(P,Ca)Ox-inserted amorphous SiO₂/HfO₂ (inserted cations: 75% P, 25% Ca)
functional: ML-r2SCAN meta-GGA
remark: a learned potential made the glass; this method failed a lab check; the HfO2 is largely crystalline
threshold shift: -0.55 V

SiO₂/HfO₂ (amorphous, oxide dipole layer with Nd/P = 50/50, Nd + P dose: 3.6×10¹⁴ atoms/cm²)
functional: ML-r2SCAN meta-GGA
remark: a learned potential made the glass; this method failed a lab check; the HfO2 is largely crystalline
threshold shift: -0.44 V